The following values are all machine-learning estimates of the named functional's results, rather than calculations or measurements. Some random noise has been added.

According to ML-HSE06, the complex binding energy (sum of the two neutral formation energies minus that of the neutral pair) for vanadium at an interstitial site and the Zn_Al substitutional defect side by side in θ-Al2O3 equals 6.6 eV.
The ML-HSE06 number for the defect-defect binding energy of Mo on the Ti sublattice and F substituting for O side by side in TiO2 (I41/amd) (remark: all defects neutral) is 2.72 eV.
Note that the ML-r2SCAN interface segregation energy for a single Pt interstitial at the Si(111) face beneath a layer of NbGe2 (remark: an idealized interface) is about -2.7 eV.
The entry for an overlayer of Cu(111) on Al-ended 211 MAX-type Nb2AlC(0001) with F at a coverage of 0.62 ML at the buried interface (remark: not checked against measurements) records the ML-r2SCAN relaxed separation work as 0.23 J/m².
Entry for a film of Rh(111) on delafossite-type PtCoO2(01-12) with 8.7e14 atoms/cm² of B at the interface (remark: not checked against measurements): ML-r2SCAN work of separation (relaxed separated slabs minus the joined interface, per unit area, with the impurity on its preferred side) = 3.0 J/m2.
Our ML-r2SCAN+rVV10 estimate of the impurity-modified work of separation for Cr(110)/scheelite-type PbWO4(101) with 4.7 atoms/nm² of F between film and substrate (remark: this method failed a lab check: a work of adhesion's change between two substrates) is about 0.8 J/m².
As for Bi(0001) in contact with baddeleyite-type ZrO2(001) across an interface containing H at 9.3 atoms per nm² (remark: not checked against measurements), the relaxed separation work (lower of the values for leaving the impurity on the film or on the substrate) with ML-r2SCAN comes out at 0.0 J/m2.
In ML-HSE06, the defect-pair binding energy (all species neutral, positive for attraction) associated with the nearest-neighbour configuration of the vanadium interstitial and a single vanadium interstitial in WS2 (P63/mmc) is 1.6 eV.
The film-substrate work of separation (including relaxation, with the impurity remaining on the surface where it is more stable) obtained with ML-r2SCAN+rVV10 for the Au(111)/rhombohedral trifluoride-type AlF3(11-20) stack with H at a coverage of 0.40 ML between the layers (remark: this method failed a lab check: a work of adhesion's change between two substrates) is 0.5 J/m2.
The short answer is that the ML-r2SCAN segregation energy per dopant atom for LaGa2 on Si(001) with an interstitial Mn atom at the interface (remark: an idealized interface) is about -2.16 eV.
The ML-HSE06 prediction for the pairing energy (isolated neutral defects minus neutral pair, positive if bound) of C occupying one O site immediately neighbouring Cl substituting for O in bixbyite In2O3 is 1.2 eV.
Method: ML-r2SCAN; property: energy of segregation (dopant at the optimal interface site minus dopant in the semiconductor); structure: S at an interstitial site located at the Si(001)/K boundary (remark: an idealized interface); value: -4.79 eV.
Density functional theory with ML-HSE06 puts the trapping energy (energy released when the neutral cluster binds one more neutral interstitial) for the SiV cluster in Ge (Fd-3m) with the N_i defect attached at 3.9 eV.
The ML-r2SCAN+rVV10 number for the relaxed separation work (lower of the values for leaving the impurity on the film or on the substrate) of Cu(001) bonded to N-ended TaN(10-12) (tungsten carbide structure) with C at an areal density of 13.9 nm^-2 in between (remark: this method has passed no lab check, and failed one on pairs that react) is about 1.8 J/m².
